a-Mg0.9Al0.1OxNy (N/(N+O) = 0.61) was studied in ML-r2SCAN (remark: a learned potential made the glass), where its zero-frequency dielectric constant equals 11.4.
V_Ni[0] in cubic KNiCl3 [Pm-3m] (nickel-rich environment) was studied in ML-r²SCAN+U, where its formation energy equals 4.11 eV.
Within ML-r²SCAN+rVV10 with HSE06 band edges, platinum (001) bonded to magnesium carbonate (10−14) (calcite type) is found to have a Schottky barrier height for electrons of 3.58 eV.
monoclinic Zr8Sc2V18Ga3 [C2/m] was studied in ML-r2SCAN, where its bulk modulus equals 105 GPa.